Machine-learning estimates, not calculations

At the surrogate r2SCAN+rVV10 level, Tb(0001) covered by ZrIr3(111) shows an ideal work of separation of 4.2 J m⁻².

According to surrogate r2SCAN+rVV10, ScNi2(100) covered by TiB(001) has an ideal work of separation of 4.12 J m⁻².

According to surrogate r2SCAN+rVV10, a Mo(110)/YPO4(100) stack (remark: this method failed a lab check: a work of adhesion's change between two substrates) has an ideal work of separation of 1.08 J m⁻².

According to surrogate r2SCAN+rVV10, an Au(111)/polar orthorhombic hafnia-type ZrO2(210) stack (remark: this method failed a lab check: a work of adhesion's change between two substrates) has an ideal work of separation of 0.87 J m⁻².

According to surrogate r2SCAN+rVV10, Fm-3m Al(111) on P63/mcm Nb5N6(0001) has an ideal work of separation of 1.89 J m⁻².

At the surrogate r2SCAN+rVV10 level, Zr5Si3(10-10) covered by Ta2GaC(0001) shows an ideal work of separation of 4.74 J m⁻².

At the surrogate r2SCAN+rVV10 level, Zr5Te4(110) covered by FePt(001) shows an ideal work of separation of 2.09 J m⁻².

According to surrogate r2SCAN+rVV10, Ce(001) on LaGaO3(120) (orthorhombic perovskite structure) (remark: this method failed a lab check: a work of adhesion's change between two substrates) has an ideal work of separation of 2.24 J m⁻².

According to surrogate r2SCAN+rVV10, polar orthorhombic ZrO2(110) covered by PrCuS2(001) has an ideal work of separation of 1.09 J m⁻².

According to surrogate r2SCAN+rVV10, NaHF2(11-20) covered by LaNi2(100) (remark: this method failed a lab check: work of separation) has an ideal work of separation of 0.85 J m⁻².

At the surrogate r2SCAN+rVV10 level, WN(10-10) covered by Cu3Al(021) shows an ideal work of separation of 1.59 J m⁻².

According to surrogate r2SCAN+rVV10, a Bi(0001)/diamond-type C(110) stack (remark: this method failed its lab check) has an ideal work of separation of 1.95 J m⁻².

At the surrogate r2SCAN+rVV10 level, AgAlO2(10-10) covered by Cu(100) (remark: this method failed a lab check: work of separation) shows an ideal work of separation of 1.59 J m⁻².

According to surrogate r2SCAN+rVV10, P213 RuSi(100) on Fm-3m LiI(100) has an ideal work of separation of 0.69 J m⁻².

According to surrogate r2SCAN+rVV10, AuSn(10-11) covered by Ho(10-11) has an ideal work of separation of 2.96 J m⁻².

At the surrogate r2SCAN+rVV10 level, P2/c GdTaO4(001) on R-3 ZnPtF6(01-12) shows an ideal work of separation of 1.11 J m⁻².

At the surrogate r2SCAN+rVV10 level, ZrPtGe(100) covered by LaGa2(10-11) shows an ideal work of separation of 2.4 J m⁻².

According to surrogate r2SCAN+rVV10, Cr3C(011) covered by Li(100) has an ideal work of separation of 2.5 J m⁻².

At the surrogate r2SCAN+rVV10 level, R-3c LaAlO3(10-11) on P212121 GeF2(101) shows an ideal work of separation of 1.32 J m⁻².

According to surrogate r2SCAN+rVV10, KMgF3(100) covered by PdS2(001) has an ideal work of separation of 0.45 J m⁻².

At the surrogate r2SCAN+rVV10 level, Co2FeAl(100) covered by AuSn4(010) shows an ideal work of separation of 3.4 J m⁻².

According to surrogate r2SCAN+rVV10, a Sc(0001)/IrSi(011) stack (remark: this method has passed no lab check, and failed one on pairs that react) has an ideal work of separation of 4.59 J m⁻².

At the surrogate r2SCAN+rVV10 level, MgTiO3(01-12) covered by Mo(110) (remark: this method failed a lab check: work of separation) shows an ideal work of separation of 1.99 J m⁻².

According to surrogate r2SCAN+rVV10, LaSF(001) covered by Be(0001) (remark: this method failed a lab check: work of separation) has an ideal work of separation of 0.7 J m⁻².

According to surrogate r2SCAN+rVV10, Ba2HfS4(110) covered by Hf2Si(101) (remark: this method failed a lab check: work of separation) has an ideal work of separation of 1.62 J m⁻².

At the surrogate r2SCAN+rVV10 level, ZnF2(100) covered by Ti2AlN(0001) (remark: this method failed a lab check: work of separation) shows an ideal work of separation of 3.27 J m⁻².

At the surrogate r2SCAN+rVV10 level, SnO2(100) covered by V2GaC(10-10) (remark: this method failed a lab check: work of separation) shows an ideal work of separation of 1.65 J m⁻².

At the surrogate r2SCAN+rVV10 level, NdZn(100) covered by Tm(0001) shows an ideal work of separation of 2.52 J m⁻².

At the surrogate r2SCAN+rVV10 level, a Ce(001)/NbN(001) stack (remark: this method has passed no lab check, and failed one on pairs that react) shows an ideal work of separation of 2.35 J m⁻².

At the surrogate r2SCAN+rVV10 level, Pt3Si(110) covered by Hf(10-11) shows an ideal work of separation of 5.12 J m⁻².

According to surrogate r2SCAN+rVV10, P6/mmm BaAg5(0001) on Pmc21 ScAlN2(010) [wurtzite (10-10)] (remark: this method failed a lab check: work of separation) has an ideal work of separation of 1.62 J m⁻².

According to surrogate r2SCAN+rVV10, Cs2SnCl6(110) covered by Lu2WO6(001) has an ideal work of separation of 0.58 J m⁻².